# Learned estimates of DFT results for materials that may not exist

Formula	Symmetry	Functional	Predicted energy gap [eV]
Bi2WO6	Cmce	ML-G0W0 with spin-orbit coupling	2.3
Na1 Rb1 S3 Si1	#2	ML-GW (G0W0@r2SCAN)	5.4
Ga6 La4 P1 S4 Se2	#63	ML-DFT-HSE06	0.0
Au1 C2 Si1 V4	#187	ML-DFT-HSE06	0.0
As1 Cu3 P2 S3 Se3	#14	ML-DFT-HSE06	1.9
LiTa3O8	P21/c	ML-DFT-HSE06	5.2
B4COBr6	R3m	ML-DFT-HSE06	4.1
O7 Pt2 Zn2	#149	ML-DFT-HSE06	0.0
Br1 Ge13 H12 N3 O4	#9	ML-DFT-HSE06	2.9
Ba6 F11 Li2 N1	#164	ML-DFT-HSE06	2.8
Be1 Bi2 S4	#227	ML-DFT-HSE06	1.4
BaSn2Br6	P21/c	ML-HSE06+D3	3.6
Cu2 S1 Si1 Te2	#44	ML-DFT-HSE06	0.5
Tl5Ce2F12	C2/m	ML-DFT-HSE06	0.1
Al2 Be1 Ga1 Se2 Te3	#2	ML-DFT-HSE06	2.2
Na2CeAg2O4	C2/m	ML-DFT-HSE06	3.0